Estimated by a model fitted to DFT

Compound & Symmetry & Case & Theory & Remark & Result \\
\hline
cubic diindium trioxide & - & Al–Ca complex ($\mathrm{Al_{In}}$–$\mathrm{Ca_{In}}$) & ML-predicted DFT-HSE06 & - & E$_{b}$ for Fermi level at the host's own trapped hole's level (energy released on pairing) 0.31 eV \\
InGaZnO4 & P2/m & Ca on In's site next to F on O's site, an ordered alloy & estimated DFT-HSE06 & - & E$_{b}$ for $\mathrm{Ca_{In}}$′ + $\mathrm{F_{O}}^{•}$ → ($\mathrm{Ca_{In}}$-$\mathrm{F_{O}}$)$^{×}$ (energy released on pairing) 0.64 eV \\
anatase titanium(IV) oxide & I4$_{1}$/amd & As–Mg complex ($\mathrm{As_{Ti}}$–$\mathrm{Mg_{Ti}}$) & ML-estimated DFT-HSE06 & - & E$_{b}$ for Fermi level at the host's own trapped hole's level (energy released on pairing) 0.29 eV \\
monoclinic zirconium(IV) oxide & - & C–Te complex ($\mathrm{C_{O}}$–$\mathrm{Te_{O}}$) & estimated DFT-HSE06 & shallow levels aren't counted & (4+/2+) thermodynamic transition level above the valence band edge 2.7 eV \\
c-elemental silicon & - & vacancy–Ni complex ($\mathrm{v_{Si}}$–$\mathrm{Ni_{i}}$) & ML-DFT-HSE06 & shallow levels aren't counted & (0/-) thermodynamic transition level below the conduction band edge 0.57 eV \\
diamond-cubic germanium & Fd$\bar{3}$m & Bi-vacancy complex ($\mathrm{Bi_{Ge}}$–$\mathrm{v_{Ge}}$) & ML-estimated DFT-HSE06 & - & E$_{b}$ for $\mathrm{Bi_{Ge}}^{•}$ + $\mathrm{v_{Ge}}$′′ → ($\mathrm{Bi_{Ge}}$-$\mathrm{v_{Ge}}$)′ (energy released on pairing) 1.48 eV \\
m-hafnium(IV) oxide & - & C–Te complex ($\mathrm{C_{Hf}}$–$\mathrm{Te_{O}}$) & ML-estimated DFT-HSE06 & - & E$_{b}$ for neutral defects (energy released on pairing) 3.01 eV \\
beta-gallium sesquioxide & - & Ca–Na complex ($\mathrm{Ca_{Ga}}$–$\mathrm{Na_{i}}$) & ML-predicted DFT-HSE06 & shallow levels aren't counted & (+/0) thermodynamic transition level above the valence band edge 0.5 eV \\